Values estimated by a neural network for possibly hypothetical materials

| Compound | Space group | Functional | Electronic part of the polarisability (αel) [Å³ per formula unit] |
|---|---|---|---|
| In5KSe8 | C2/m | ML-HSE | 65 |
| BaRbS4V | Pnma | ML-r2SCAN and r2SCAN+rVV10 | 25 |
| BaZnB2S5 | C2 | ML-HSE | 25 |
| Cd2STe | Cm | ML-HSE | 19 |
| IP7Sr2 | P2_13 | ML-r²SCAN | 36 |
| Ag4O2S2Ti | Pc | ML-r²SCAN | 26 |
| Au3CCr3MnO12 | C2/c | ML-PBEsol+U | 44 |
| NbOSe3 | P1 | ML-r2SCAN and r2SCAN+rVV10 | 19 |